A fitted model's guesses for real and hypothetical materials (not simulated directly).

We ran an ML model of the study of adsorption in HSE06+D4 (starting from r2SCAN's structures) on a (100) slab of Sr3OTe2 (Cmcm) and found that its HSE06-D4 adsorption energy of CO is -0.45 eV. When a (021) slab of Mg7Si2Sb2 (Cmm2) is calculated with ML-r²SCAN, the valence band maximum below the vacuum level is 3.65 eV. We ran ML-r2SCAN+rVV10 on K(110) on TiSi2(111) (C49 structure) (remark: this method failed a lab check) and found that its interface separation energy is 1.01 J m-2. When CsBi(CO3)2 (P21) is calculated with ML-HSE, the estimated band gap Eg is 5.47 eV. We ran ML-r2SCAN+rVV10 on AgBiBr4 (C2/c) and found that its average electron effective mass is 1.28 m_0. We ran ML-r2SCAN+rVV10 on LiZn(110) (Fd-3m) covered by Na(110) (Im-3m), fit 3 (remark: this method failed a lab check) and found that its work of separation per unit area is 0.92 J m-2. When Ni(111)/V-ended VB2(0001) is calculated with ML-r2SCAN+rVV10 (remark: this method failed a lab check), the interface separation energy is 5.49 J m-2. When a carbon substitutional on antimony in ordered ZnSiSb0.5As1.5 (C2) (at the allowed chemical potentials that minimize its formation energy) is calculated with ML-r2SCAN with HSE06 band edges (remark: further charges may be stable), the formation energy with the Fermi level at midgap is 1.85 eV. When glassy Ga0.18As0.37Se0.45 is calculated with ML-r2SCAN with HSE06's shift (remark: a learned potential made the glass; this method failed a lab check), the estimated optical band gap (Tauc) is 1.32 eV. We ran ML-r²SCAN on CaSnS3 (Pnma) (remark: without LO-TO splitting) and found that its ω_max(Γ) is 349 cm^-1. When Cu2InS3 (Fdd2) is calculated with ML-r²SCAN, the heat of formation is -0.51 eV/atom. We ran ML-r²SCAN on ordered Rb0.5Na0.5Ac2O4 (Cmmm) and found that its average electron effective mass is 0.82 m_0. When SiO2/HfO2 (amorphous, oxide dipole layer with Ge/Pm = 50/50) is calculated with ML-r²SCAN (remark: a learned potential made the glass; this method failed a lab check; the HfO2 is largely crystalline), the threshold voltage shift is -0.292 V. When glassy As0.21Te0.27S0.52 is calculated with ML-r2SCAN+rVV10 (remark: a learned potential made the glass), the Young's modulus E is 15.8 GPa. We ran ML-r2SCAN+rVV10 on a bilayer of TiNbS4 (remark: this method failed a lab check) and found that its separation energy per unit area is 0.349 J m-2. When Tl2PtCl4 (P4/mmm) is calculated with ML-r2SCAN and r2SCAN+rVV10, the clamped-ion dielectric permittivity ε(∞) is 3.81.